Every entry in this file is a machine-learned estimate of what the listed functional would return, not a calculated or measured result. Some random noise has been added.

The short answer is that the ML-predicted HSE06 neutral complex binding energy for a defect pair in monolayer MoSe2 with an adsorbed Ti atom next to one Mg atom in place of a host Mo atom is 2.8 eV.
Note on one Ge atom in place of a host Si atom at the junction of NbGe2 (CrSi2 type) and Si(111) (remark: an idealized interface): segregation energy per dopant atom with ML-predicted r2SCAN is 0.0 eV.
For germanium containing an interstitial Li atom and one Nb atom in an interstitial position as nearest neighbours, the ML-predicted HSE06 binding energy (neutral pair relative to its separate neutral parts, positive if bound) is about 1.0 eV.
Evaluating the relaxed adhesion energy (work per area to split the interface, minimized over which surface keeps the impurity) for Cr(110) in contact with bixbyite-type Y2O3(110) across an interface containing Cr at a coverage of 1/2 ML (remark: this method failed a lab check: a work of adhesion's change between two substrates) with ML-predicted r2SCAN+rVV10 gives about 2.3 J/m2.
When the interface between K(110) and rock salt-type TaN(110) containing Al impurities at 8.2e14 cm⁻² (remark: not checked against measurements) is treated with ML-predicted r2SCAN, the interfacial work of separation (both surfaces relaxed, impurity retained by the one that binds it more strongly) is about 0.9 J/m2.
Method: ML-predicted r2SCAN; property: relaxed work of separation (impurity left on the energetically preferred surface); structure: B-ended aluminium diboride-type AlB2(0001) coated with Cd(0001), with 3/4 ML of C at the boundary (remark: not checked against measurements); value: 0.4 J/m².
Next is substitutional B on the Si site at the boundary between Si(001) and a film of WGe2 (remark: an idealized interface), where ML-predicted r2SCAN puts the segregation energy (energy change on moving the dopant from inside the semiconductor to its most stable interface site) at -0.46 eV.
Q: What is the ML-predicted HSE06 binding energy (separated minus paired, all defects neutral) for In on a host lattice site paired with an extra F atom between lattice sites at nearest-neighbour distance in Ge? A: 0.5 eV.
We consider an interface holding Mn at an areal density of 4.3 nm^-2 between Nb(110) and polar orthorhombic hafnia-type ZrO2(210) (remark: not checked against measurements), for which the ML-predicted r2SCAN relaxed work of adhesion is 2.2 J/m².
Using ML-predicted HSE06, we find that the pair binding energy for a defect pair in SiGe with a single B interstitial next to the Nb-on-Ge substitution (remark: all defects neutral) is 1.7 eV.
